Estimates, from a fitted model

For each compound: ML-estimated band-gap energy [electronvolts]; ML-estimated microhardness [gigapascals]; ML-estimated bulk modulus [GPa]; ML-estimated high-frequency dielectric constant
Zn₀.₄Cd₀.₆Se₀.₅S₀.₅ is 2.36, 1.42, 62, 5.6
K₃BeAlSi₂O₈ is 6.79, 6.4, 74, 2.43
Ca₃Ti₂O₅F₄ is 3.57, 5.3, 100, 3.72
Eu(AsS₂)₂ is 1.66, 1.21, 29, 6.9
Cd₀.₉Co₀.₁O is 2.27, 4.37, 140, 5.0
NdMgTeO is 1.71, 3.83, 69, 7.0
Li₃Sm₀.₄Ce₀.₆Bi₂ is 0.23, 2.19, 41, 15.1
Cs1.9Rb0.1TeI6 (space group Fm-3m) is 1.49, 0.73, 13, 5.8